These calculated values have been blurred a little, so none is exact.

The approximate DFT-r2SCAN functional places the relative energy of the most stable configuration found at 3.57 Å separation (q = +2, closest pair set to zero) for F on O's site next to F on O's site in rhombohedral LaAlO3 (R-3c) at about 0.0 eV.
The table lists the approximate DFT-r2SCAN relative energy of the most stable configuration found at 4.91 Å separation (q = +1, closest pair set to zero) for Sc on Zr's site next to a vacancy of O in monoclinic ZrO2 (P21/c) as about 0.43 eV.
Method: approximate DFT-r2SCAN; property: relative energy of the most stable configuration found at 3.68 Å separation (q = +3, closest pair set to zero); structure: Hf on La's site next to a vacancy of O in hexagonal La2O3 (P-3m1); value: 0.57 eV.
The relative energy of the most stable configuration found at 4.71 Å separation (q = 0, closest pair set to zero) for the Si-C pair (Si_Al–C_As) in B3 aluminum arsenide, according to approximate DFT-r2SCAN, is 0.0 eV.
The relative energy of the most stable configuration found at 4.36 Å separation (q = +2, closest pair set to zero) that approximate DFT-r2SCAN assigns to N on C's site next to N on C's site in 3C-SiC (F-43m) is about -0.34 eV.
Entry for the Ga-As pair (Ga_Si–As_Si) in diamond cubic silicon (Fd-3m, cubic): approximate DFT-r2SCAN relative energy of the most stable configuration found at 5.45 Å separation (q = 0, closest pair set to zero) = about 0.6 eV.
Method: approximate DFT-r2SCAN; property: relative energy of the most stable configuration found at 3.08 Å separation (q = -4, closest pair set to zero); structure: the vacancy-C pair (v_Al–C_N) in wurtzite aluminum nitride (remark: C_N–v_Al(-4) may not be converged; C_N–v_Al can rearrange into a lower defect); value: about -0.70 eV.
With the approximate DFT-r2SCAN functional, the relative energy of the most stable configuration found at 4.56 Å separation (q = -1, closest pair set to zero) for Ga on Zr's site next to Hf on Zr's site in monoclinic ZrO2 (P21/c) works out to about 0.07 eV.
The approximate DFT-r2SCAN relative energy of the most stable configuration found at 4.01 Å separation (q = +1, closest pair set to zero) for the Si-N pair (Si_Ge–N_Ge) in diamond-cubic germanium is 0.22 eV.
As for the Sc-N pair (Sc_Hf–N_O) in baddeleyite-type hafnium oxide, the relative energy of the most stable configuration found at 4.49 Å separation (q = -2, closest pair set to zero) with approximate DFT-r2SCAN comes out at about -0.09 eV.
With exchange and correlation described by approximate DFT-r2SCAN, the relative energy of the most stable configuration found at 3.28 Å separation (q = 0, closest pair set to zero) for the Si-N pair (Si_Al–N_O) in theta-alumina (C2/m, monoclinic) is 1.0 eV.
The approximate DFT-r2SCAN functional places the relative energy of the most stable configuration found at 4.98 Å separation (q = +1, closest pair set to zero) for the vacancy-In pair (v_O–In_Hf) in monoclinic hafnium oxide (P2_1/c, monoclinic) at about 0.9 eV.
Within approximate DFT-r2SCAN, the relative energy of the most stable configuration found at 4.6 Å separation (q = -3, closest pair set to zero) for the N-Ba pair (N_O–Ba_Hf) in monoclinic hafnium oxide comes to -0.5 eV.
If approximate DFT-r2SCAN is used for the C-Al pair (C_Si–Al_Si) in beta-silicon nitride, the resulting relative energy of the most stable configuration found at 3.89 Å separation (q = -1, closest pair set to zero) is about 0.2 eV.
Applied to the La-Cl pair (La_Al–Cl_O) in alpha-alumina, approximate DFT-r2SCAN gives the relative energy of the most stable configuration found at 4.33 Å separation (q = +1, closest pair set to zero) as about 0.85 eV.
In approximate DFT-r2SCAN, the relative energy of the most stable configuration found at 4.59 Å separation (q = -2, closest pair set to zero) associated with the Zr-C pair (Zr_Hf–C_O) in HfO2 (hafnium oxide) (Pca2_1, orthorhombic) is 0.18 eV.
